Source of all values: a machine-learned model estimating the named method's output, not calculations or measurements. Some random noise has been added.

The entry for an extra H atom between lattice sites at the NiSb (NiAs type)/SiGe(100) interface (remark: an idealized interface) records the estimated r2SCAN solute segregation energy (energy with the dopant at its preferred interface site less that with it in the semiconductor) as about -1.6 eV.
Using estimated r2SCAN, we find that the segregation energy (negative when the best interface site is more stable than a site inside the semiconductor) for one Mn atom in an interstitial position at the interface that Ge(100) forms with LaGa2 (remark: an idealized interface) is -2.1 eV.
Density functional theory with estimated r2SCAN puts the segregation energy (best interface site versus semiconductor bulk, negative values favour pile-up) for an interface between V3Ge and Si(111) containing the Au_i defect (remark: an idealized interface) at -1.9 eV.
The segregation energy (negative when the best interface site is more stable than a site inside the semiconductor) for a substitutional N atom where Hf2Ga3 meets Si(110) (remark: an idealized interface), according to estimated r2SCAN, is about -3.70 eV.
In estimated r2SCAN, the segregation energy (minimum dopant energy over interface sites minus its energy within the semiconductor) associated with the Cu_i defect at the interface of Pt2Sn3 (relaxed from COD 1522860) on Si(100) (remark: an idealized interface) is -1.7 eV.
Here the solute segregation energy (energy with the dopant at its preferred interface site less that with it in the semiconductor) for the Si_Ge substitutional defect at the interface of Yb on Ge(111) (remark: an idealized interface) is given by estimated r2SCAN as 0.30 eV.
For a system consisting of interstitial B at the boundary between Si(111) and a film of Sc5Si3 (remark: an idealized interface), the estimated r2SCAN interfacial segregation energy (energy at the preferred interface site, taking the semiconductor interior as zero) is -3.1 eV.
The table lists the estimated r2SCAN segregation energy per dopant atom for the PdIn (CsCl type)/Ge(100) interface with a single Ti interstitial (remark: an idealized interface) as about -2.3 eV.
